Estimates, from a fitted model

ML-estimated band gap E_g [electron volts]:
Li₁₀Fe₂Sb₄S₁₃: 1.51
Sc₀.₉₆Ga₀.₀₄P₂H₅O₉: 6.74
Eu₂C₀.₉O₀.₁N₂F₂: 2.40
K₀.₉₂Rb₀.₀₈Dy₂Ag₃Te₅: 1.22
Ag₂MgCs₂S₆: 2.26
Gd₃Mg₀.₅SiSe₀.₇S₆.₃: 2.71
LiClO3: 8.09
InY₂N₃: 2.19
Mg2.91Fe0.09BH3O6: 4.36
NaInS₁.₆Se₀.₄: 2.87
Na₂Al₃CuSe₆: 2.70
TeS: 1.38
Pt₀.₉₇Ni₀.₀₃Se: 0.75
Ba₀.₀₄Pb₀.₉₆Se (Fm3̄m, No. 225): 0.28
In₀.₃₉Ga₀.₆₁Bi₀.₀₃₁₈P₀.₉₆₈₂: 1.79
Rb₂Cd₃I₈: 3.16
Ce(GdS₂)₃: 1.47
K₄Sn₃PbI₁₂: 1.51
Rb₂BaS₂: 3.60
CeP₀.₄V₁.₆BiO₈ (I4₁/amd, No. 141): 1.84
Al₀.₉Hg₀.₁Sb₀.₉Te₀.₁: 1.33
Rb1.99K0.01TiCl6: 2.46
Ca₀.₈Ba₀.₂IrO₃: 0.13
NaBi₃(BrO₂)₂: 2.82